Properties predicted by machine learning for materials that may not exist (not simulated directly)

Ba3AlSe4Cl [Pnma], at 300 K / ML-r2SCAN+rVV10 / frequency below which heat is carried (50%): 29.8 cm-1
AuGaCr4Se8 [F-43m], at 300 K / ML-DFT-r2SCAN / frequency below which heat is carried (50%): 39.1 cm-1
Rb2Si3Ag2Te4S3 [Cmcm], at 300 K / ML-DFT-r2SCAN / frequency below which heat is carried (50%): 19.2 cm-1
AgCo2LaO4 [I-42m], at 300 K / ML-DFT-r2SCAN / frequency below which heat is carried (50%): 57.4 cm-1
CaSn2O5 [Pbam], at 300 K / ML-DFT-r2SCAN / frequency below which heat is carried (50%): 66.5 cm-1
K2Ti3Cl8 [C2/m], at 300 K / ML-r2SCAN+U / frequency below which heat is carried (50%): 36.4 cm-1
buetschliite-type K2Mn(SeO3)2, at 300 K / ML-r2SCAN+U / frequency below which heat is carried (50%): 63.7 cm-1
HfTi2Pd4Sb4 [I-42m], at 300 K / ML-DFT-r2SCAN / frequency below which heat is carried (50%): 40.4 cm-1
MgWMo2Se6 [C2/m], at 300 K / ML-r2SCAN+rVV10 / frequency below which heat is carried (50%): 52.0 cm-1
Tl2Mo2PbW3O17 [Ccc2], at 300 K / ML-DFT-r2SCAN / frequency below which heat is carried (50%): 83.9 cm-1
Ni2ZrO4 [Fd-3m], at 300 K / ML-r2SCAN+U / frequency below which heat is carried (50%): 65.9 cm-1
SrY2Te4 [Pnma], at 300 K / ML-r2SCAN+rVV10 / frequency below which heat is carried (50%): 36.4 cm-1
CsYHgSe3 [Cmcm], at 300 K / ML-r2SCAN+rVV10 / frequency below which heat is carried (50%): 32.9 cm-1
RaIn4O9 [P4/n], at 300 K / ML-r2SCAN+U / frequency below which heat is carried (50%): 42.6 cm-1
Bi2In4S9 [P21/m], at 300 K / ML-r2SCAN+rVV10 / frequency below which heat is carried (50%): 34.5 cm-1
Ra3TeS2 [P-3m1], at 300 K / ML-r2SCAN+rVV10 / frequency below which heat is carried (50%): 34.8 cm-1
YCoTeO6 [P-31c], at 300 K / ML-r2SCAN+U / frequency below which heat is carried (50%): 83.1 cm-1
double perovskite Sr2LuRuO6, at 300 K / ML-DFT-r2SCAN / frequency below which heat is carried (50%): 59.3 cm-1
Sr2CrPtO6 [P21/c], at 300 K / ML-r2SCAN+U / frequency below which heat is carried (50%): 61.7 cm-1
Ba3CeScS6 [R-3c], at 300 K / ML-r2SCAN+rVV10 / frequency below which heat is carried (50%): 40.3 cm-1
Ac5Nb2O12 [C2/m], at 300 K / ML-DFT-r2SCAN / frequency below which heat is carried (50%): 45.7 cm-1
MoCrF4 [Cmmm], at 300 K / ML-r2SCAN+U / frequency below which heat is carried (50%): 76.6 cm-1
MnSc2TeO8 [Cmmm], at 300 K / ML-r2SCAN+U / frequency below which heat is carried (50%): 103 cm-1
Sm3BeCrS7 [P63], at 300 K / ML-DFT-r2SCAN / frequency below which heat is carried (50%): 39.6 cm-1
Ba2CaCd2CuO6 [P-1], at 300 K / ML-DFT-r2SCAN / frequency below which heat is carried (50%): 43.5 cm-1
Ti3SnO8 [P2], at 300 K / ML-DFT-r2SCAN / frequency below which heat is carried (50%): 79.5 cm-1
MgMnFe4O8 [F-43m], at 300 K / ML-r2SCAN+U / frequency below which heat is carried (50%): 66.1 cm-1
CsGa3Te8Cl12 [R32], at 300 K / ML-r2SCAN+rVV10 / frequency below which heat is carried (50%): 17.0 cm-1
NiHPO3 [P1], at 300 K / ML-DFT-r2SCAN / frequency below which heat is carried (50%): 66.6 cm-1
PdGaCrO4 [Imma], at 300 K / ML-r2SCAN+U / frequency below which heat is carried (50%): 69.1 cm-1
Na2Ti6O13 (disodium hexatitanate) [C2/m], at 300 K / ML-DFT-r2SCAN / frequency below which heat is carried (50%): 108 cm-1
PrAsO4 (praseodymium orthoarsenate) [P21/c], at 300 K / ML-DFT-r2SCAN / frequency below which heat is carried (50%): 58.1 cm-1